Throughout this document, values are a machine-learned model's estimates of what the named functional would produce, not calculations or measurements. Some random noise has been added.

According to ML-predicted HSE06, the binding energy (cost of moving the two defects far apart, all species neutral) for a pair of adjacent defects in crystalline InGaZnO4, with Ga and Zn ordered in rows comprising the Mn_i defect and Hf at an interstitial site equals 0.01 eV.
For interstitial Pd in the first coordination shell of the Li_i defect in SiGe, ordered as zinc blende (the real alloy is random), we find the ML-predicted HSE06 binding energy (energy released when two neutral defects form a neutral pair) to be 1.1 eV.
For an extra Ni atom between lattice sites trapped at a vacancy on the Ti sublattice in tetragonal SrTiO3, ML-predicted HSE06 gives the pair stabilization energy (energy saved by combining two neutral defects into a neutral complex) as 7.25 eV.
Q: What is the ML-predicted HSE06 neutral-interstitial binding energy for a single Zn interstitial trapped by the dopant-decorated vacancy Be3V in silicon? A: 3.42 eV.
For the interface between TiN(001) and CoSi(001) (FeSi structure) containing a sheet density of 1.3e15 P atoms per cm² (remark: not checked against measurements), the ML-predicted r2SCAN relaxed adhesion energy (work per area to split the interface, minimized over which surface keeps the impurity) is 0.9 J/m2.
We report the ML-predicted HSE06 binding energy (drop in energy from two distant neutral defects to one neutral pair) for α-Al2O3 with Bi substituting for O sitting right next to an interstitial N atom as 4.1 eV.
The short answer is that the ML-predicted r2SCAN+rVV10 relaxed adhesion energy (work per area to split the interface, minimized over which surface keeps the impurity) for an overlayer of Na(110) on B-ended aluminium diboride-type TiB2(0001) with B at a coverage of 1.50 ML at the buried interface (remark: this method has passed no lab check, and failed one on pairs that react) is 1.5 J/m².
Based on ML-predicted HSE06, the neutral binding energy (referenced to the two isolated neutral defects, positive if pairing is favoured) for a complex of the Br_Ge substitutional defect and a single Li interstitial at nearest-neighbour separation in germanium is estimated at about 1.1 eV.
Our ML-predicted HSE06 estimate of the binding energy (cost of moving the two defects far apart, all species neutral) for Cr substituting for Ge and the O-on-Ge substitution in adjacent positions in the SiGe lattice is about 0.8 eV.
In this work, the dopant segregation energy (best interface site relative to the semiconductor interior, negative if the interface is preferred) for the B_Ge substitutional defect at an interface site in the amorphous Al0.8Y0.2O1.5/Ge(001) stack (remark: an idealized interface; a learned potential made the glass) at the ML-predicted r2SCAN level is -1.16 eV.
In ML-predicted HSE06, the pair binding energy (energy of the isolated neutral defects minus that of the neutral pair) associated with the 1NN complex of interstitial Co with the Co_Ge substitutional defect in germanium is 1.6 eV.
